# Estimates from a network trained on simulations (not simulated directly)

With ML-PBEsol, from the Fermi surface, we obtain for Ti3Tc2Ru [I-43m] an average plasma frequency ωp of 5.28 eV.

With ML-r2SCAN, we obtain for Pr2CoGe5Ru2 [P2/m] a bulk modulus of 122 GPa.

With ML-r2SCAN, we obtain for Li2Ti3SiPdC5 [R32] a formation energy of -0.45 eV per atom.

Calculations on K2GaAlTe4 [I-42m] with ML-HSE06+D3 yield a predicted band-gap energy of 1.80 eV.

Calculations on HfAs [Fm-3m] with ML-r²SCAN+rVV10 yield a bulk modulus of 142 GPa.

Calculations on ZnZrN2(112) surface [I41/amd] (from the bulk band edges) with ML-r2SCAN yield a valence band maximum below the vacuum level of 4.22 eV.

Calculations on MoAs2(0001) surface [P-3m1] with ML-rev-vdW-DF2 yield a surface energy σ of 0.56 J/m².

Calculations on CaHfTeO6 [R3c] with ML-r2SCAN yield a static k value of 13.0.

Calculations on Pm-3m LuPd(110) on P-3m1 La2O2Se(01-11) with ML-r²SCAN+rVV10 (remark: this method failed a lab check) yield an ideal work of separation (W_sep) of 1.22 J/m².

Calculations on an Al substitutional on Mg (Al_Mg) in Mg4P6N12S [I-43m] (at the defect's most favorable μ limit) with ML-r²SCAN with HSE06 band edges (remark: further charges may be stable) yield a formation energy with the Fermi level at midgap of 0.41 eV.

Calculations on a-Si0.61Y0.22Ca0.17O1.067N0.436 with ML-r²SCAN+rVV10 (remark: a learned potential made the glass) yield a material density of 3.37 g cm⁻³.

With ML-r2SCAN, we obtain for Zn5Ga4 [I4/mmm] a predicted band-gap energy of 0.00 eV.

Calculations on Sr3MgGeN4 [Pnna] with ML-r2SCAN yield a static k value of 16.3.

Calculations on Sn3As4P2O12 [P42nm] with ML-PBEsol yield a formation energy of -1.48 eV per atom.

With an ML model of a dielectric-dependent hybrid + SOC, we obtain for the interface of AgNbxSb1−xO3 (x = 0.5) with SrSnO3 (substrate: KNb0.75Sb0.25O3(001)) (remark: this method failed a lab check) a VBO (AgNb0.5Sb0.5O3 relative to SrSnO3) of 1.11 eV.

With ML-r2SCAN, we obtain for TiB2 on GaN(000-1) an interfacial energy γ of 1.10 J/m².